Machine-learning estimates for materials that may not exist (not first-principles results).

According to ML-r2SCAN+U, Ag<sub>3</sub>AlCo<sub>2</sub>O<sub>6</sub> (C2/m, no. 12) has a shear modulus of 60 GPa.